Estimates, from a fitted model

# ML-estimated melting point [kelvin]; ML-estimated energy of formation [eV/atom]; ML-estimated bulk modulus [GPa]; ML-estimated room-temperature thermal conductivity [W/(cm K)]; ML-estimated modulus of elasticity [GPa]
BrNO | 260 0.08 8.7 0.0228 14
Se2As [I4/mcm] | 620 -0.11 17.5 0.0153 28
Sm2B8O15 | 1400 -3.02 141 0.0447 180
K3In intermetallic | 530 -0.07 7.5 0.100 7.0
tin platinum sulfide SnPtS4 | 1100 -0.46 49.1 0.113 74
aluminum oxide AlO [Fm-3m, no. 225] | 1900 -2.77 150 0.264 210
SrMg intermetallic | 920 -0.07 20.3 0.319 28
PrB1.174Ni4.696 | 1600 -0.40 159 0.299 180
Ce0.9Sm0.1O1.85 | 2700 -3.80 192 0.076 210
Tb2.97Y0.03Ga5O12 | 2000 -2.93 178 0.067 230
Er26In9Ni8 | 1300 -0.50 62 0.072 80
Fe3Sn7 intermetallic [Im-3m, no. 229] | 1100 -0.02 91 0.066 120
manganese gallium selenide Mn3Ga2Se2 | 1100 -0.50 53 0.0312 72
Lu26Ge9Rh8 | 1600 -0.87 86 0.0303 110
thallium bromide TlBr3 | 430 -0.58 12.7 0.00433 15
Cl7W | 400 -0.88 11.3 0.0143 18
Dy4V2Cu2S2O11 | 1700 -2.71 122 0.0186 140
SmCd3 intermetallic | 1200 -0.35 59 0.270 71
MnSPt | 1400 -0.68 106 0.068 90
gallium oxide GaO | 1600 -1.99 95 0.201 100
Rb3PrBr6 [Fm-3m] | 1000 -2.12 13.2 0.0063 16
rubidium palladium selenide Rb2PdSe8 | 740 -0.51 16.8 0.0082 22
Y2Ir intermetallic | 1600 -0.66 79 0.0488 64
NaCs3F4 | 880 -2.89 27.1 0.0066 31
TmAgCu4 intermetallic [F-43m, no. 216] | 1300 -0.23 119 0.350 120
K4Zn3Br10 | 640 -1.60 14.3 0.0059 18
Co2In intermetallic | 1300 0.06 142 0.165 130
GaRb2Se3I | 880 -1.07 15.5 0.0052 22
BaCd intermetallic | 1000 -0.33 21.9 0.228 34
zinc manganese oxide Zn0.36Mn2.64O4 | 1700 -2.02 182 0.0424 150
potassium rhenium osmium oxide KReOs3O10 | 1500 -1.34 181 0.0486 190
F [Cmce, no. 64] | 76 -0.22 3.89 0.0234 8